Machine-learning estimates, not calculations

4H-SiC (space group P63mc), first-neighbour pair formed by the Be-on-Si substitution and a single Cu interstitial; ML-predicted HSE06; binding energy evaluated at the valence band's top: 1.35 eV
monoclinic HfO2 (space group P21/c), strontium on the hafnium site beside cadmium in place of one hafnium atom; ML-estimated HSE06; complex binding energy, Cd_Hf(0) + Sr_Hf(0) → Cd_Hf–Sr_Hf(0): 1.06 eV